Estimated by a model fitted to DFT

- h-BN [P6_3/mmc], Sc_B-F_i associate: ML-estimated HSE06 binding energy (positive if bound) for E_F = E_v + E_g/2 1.44 eV